Task: estimate the ML-r2SCAN with HSE06's shift result for amorphous Mg58B25Al9Na8 oxide (remark: a learned potential made the glass; this method failed a lab check).
Answer: predicted band gap energy by the Tauc method 5.15 eV

Task: estimate the ML-HSE06 + SOC result for the GaSb/In₀.₀₆₂₅Al₀.₁₈₇₅Ga₀.₇₅As₀.₂₅Sb₀.₇₅ heterojunction grown on GaSb(001) (remark: this method failed a lab check).
Answer: conduction band step from GaSb to In₀.₀₆₂₅Al₀.₁₈₇₅Ga₀.₇₅As₀.₂₅Sb₀.₇₅ -0.13 eV

Task: estimate the ML-r2SCAN+U+rVV10 result for orthorhombic InO₃Y.
Answer: rigidity modulus 67 GPa

Q: What does ML-r2SCAN+rVV10 with HSE06 band edges give for an orthorhombic Ta₃N₅(023)/monoclinic HfS₃(001) stack?
A: The valence band step from HfS₃ to Ta₃N₅ is 0.86 eV.

Q: What does ML-r2SCAN+U give for MnO₈P₂Tl (#148)?
A: The intraband plasma frequency is 1.21 eV.

Q: What does ML-r2SCAN+rVV10 give for the (100) surface plane of BeCd₂Mg₃Se₆ (#12)?
A: The IP is 5.65 eV.

Q: What does ML-r2SCAN+rVV10 with HSE06 band edges give for a cubic AgSbF₆(100)/cubic ZnGa₂O₄(100) stack?
A: The valence band step from ZnGa₂O₄ to AgSbF₆ is 0.21 eV.

Task: estimate the ML-r²SCAN result for the (101̄2) surface plane of F₂Zn (#194) (from the bulk band edges).
Answer: IP 9.17 eV

Q: What does ML-r2SCAN+rVV10 give for Cl₁₂K₂RbTl (#150)?
A: The ΔH_f is -1.24 eV per atom.

Q: What does ML-HSE06 give for Be₃Hg₃Li₄Rh₄Sb₂ (#12)?
A: The predicted electronic band gap is 0.00 eV.

Task: estimate the ML-r²SCAN result for La₂O₆Se (#150).
Answer: valence-band hole effective mass 5.2 mₑ

Q: What does ML-r2SCAN and HSE06 give for FeN₁₂Ru₂Sr₁₁ (#18)?
A: The clamped-ion dielectric permittivity ε(∞) is 5.97.

Task: estimate the ML-r²SCAN result for the (112̄4) surface plane of N₃NaTh₂ (#194) (from the bulk band edges).
Answer: IP 3.18 eV

Q: What does ML-r²SCAN give for O₅₀ReSW₇Y₁₈ (#5)?
A: The mean κ_lat at 300 K with no phonon–isotope scattering (r2SCAN phonon BTE) is 3.15 W m⁻¹ K⁻¹.

Q: What does ML-r²SCAN give for a neutral N vacancy (V_N) in N₃Na₃Tc (#14) (N-rich)?
A: The E_form is 2.24 eV.

Task: estimate the ML-r2SCAN+rVV10 result for K₂PoS₃ (#14) (at 300 K).
Answer: lattice thermal conductivity without isotope scattering 0.78 W m⁻¹ K⁻¹